Estimates, from a fitted model

Each compound, then its ML-estimated fundamental band gap [eV]
KOF: 2.5
Ba0.95Ca0.05O: 4.2
K₀.₉Na₀.₁AsSe₂: 1.9
Hf₀.₃₄Ti₀.₆₆SnSe₃: 0.68
Ba₅.₂Sr₀.₈Al₄B₁₄O₃₃: 4.6
Zn₃I₂O₂: 3.8
LiPdBr3: 1.9
TbMnSbS: 0.65